Approximate values from a learned model (not calculations):

When YNi2Cu2Zn (Cmmm, orthorhombic) is calculated with ML-r²SCAN, the spin polarisation at Fermi level is -4 %. We ran ML-r²SCAN on Cu2HgSiSe2S2 (Fmm2, orthorhombic) and found that its electron density of states mass is 0.137 m_e.